Estimates, from a fitted model

# ML-estimated coefficient of linear thermal expansion [×10⁻⁶ K⁻¹]; ML-estimated thermal conductivity [W/(m K)]; ML-estimated melting point [K]
Nb2CSe, 8.8, 20, 2275
Rb3GdV2O8, 19.6, 1.8, 1499
Al1.977Zn0.0042Co0.0238Si0.995O5, 7.2, 8, 1915
Na0.7Mg0.08Co0.92O2, 14.3, 5.5, 1354
GaCoWO6, 7.4, 4.4, 1628
DyZnCuNi, 15.5, 30, 1138
Eu2Ge2O, 16.2, 1.5, 1544
Tb5Br7.16I0.84 (C2/m), 23.8, 0.8, 1246